Estimates from a network trained on simulations for known or invented materials (not calculations).

ML-r2SCAN with HSE06's shift gives amorphous 40.8La₂O₃–47.9SrO–11.3TiO₂ (mol%) (remark: a learned potential made the glass; this method failed a lab check) an estimated Tauc gap energy ET of 4.51 eV. ML-r2SCAN with HSE06's shift gives amorphous As₃₀Ge₁₀Se₄₁Te₁₉ (remark: a learned potential made the glass; this method failed a lab check) an estimated Tauc gap energy ET of 1.20 eV.